Output of a DFT surrogate (not calculations).

With ML-r²SCAN+rVV10, we obtain for an isolated Rh solute atom in bismuth (Bi) (space group No. 166) an impurity solution energy relative to its pure element of 1.18 eV.

With ML-r2SCAN, we obtain for the a-HfO<sub>2</sub>–Be<sub>3</sub>Pt interface (remark: a learned potential made the glass) an unrelaxed W<sub>sep</sub> of 3.46 J m-2.

With an ML model of a dielectric-dependent hybrid+SOC, we obtain for the KSb<sub>0.25</sub>Nb<sub>0.75</sub>O<sub>3</sub>/lead titanate heterojunction on a (001) SrZr<sub>0.25</sub>Sn<sub>0.75</sub>O<sub>3</sub> substrate (remark: this method failed a lab check) a conduction band offset E<sub>c</sub>(PbTiO<sub>3</sub>) − E<sub>c</sub>(KNb<sub>0.75</sub>Sb<sub>0.25</sub>O<sub>3</sub>) of 0.37 eV.

With ML-DD-RSH-CAM, we obtain for I on Se's site in MgSe (space group Fm-3m) (remark: further charges may be stable) an ε(+/0) − E<sub>v</sub> of 3.03 eV.

With ML-r2SCAN, we obtain for Ta<sub>5</sub>B<sub>3</sub> (space group No. 63) a room-temperature resistivity of 20.0 μΩ·cm.

Calculations on MoO(PO<sub>4</sub>) (space group No. 85) with ML-r2SCAN (remark: without LO-TO splitting) yield a top zone-centre optical mode of 1146 cm^-1.

Calculations on barium gallate (BaGa<sub>2</sub>O<sub>4</sub>) (space group No. 14) with ML-r²SCANh yield a high-frequency dielectric constant of 3.12.

With ML-HSE06+SOC, we obtain for the In<sub>0.5625</sub>Ga<sub>0.4375</sub>As<sub>0.3125</sub>Sb<sub>0.6875</sub>/Ga<sub>0.625</sub>Al<sub>0.375</sub>Sb heterojunction on a (110) AlP substrate (remark: this method failed a lab check) a conduction band offset E<sub>c</sub>(Al<sub>0.375</sub>Ga<sub>0.625</sub>Sb) − E<sub>c</sub>(In<sub>0.5625</sub>Ga<sub>0.4375</sub>As<sub>0.3125</sub>Sb<sub>0.6875</sub>) of 0.22 eV.

With ML-r²SCAN with HSE06 band edges, we obtain for a Li-on-Ag antisite defect (LiAg) in Li<sub>3</sub>AgSe<sub>2</sub> (space group No. 72) (remark: further charges may be stable) an ε(0/−) − E<sub>v</sub> of 2.51 eV.

With ML-r²SCAN+rVV10 with HSE06 band edges, we obtain for P-3m1 BaMg2P2(10-11) on Fm-3m GeTe(100), fit 2 a valence band offset E<sub>v</sub>(BaMg<sub>2</sub>P<sub>2</sub>) − E<sub>v</sub>(GeTe) of -0.92 eV.

With an ML model of a learned potential, we obtain for glassy Se-Te-Ga-Sb (37 at.% Te, 17 at.% Ga and 8 at.% Sb, balance Se) a specific mass of 5.20 g cm⁻³.

With ML-r²SCAN and r²SCAN+rVV10, we obtain for AgZn2BSe4 (space group I-42m) a total (electronic + ionic) dielectric constant of 9.8.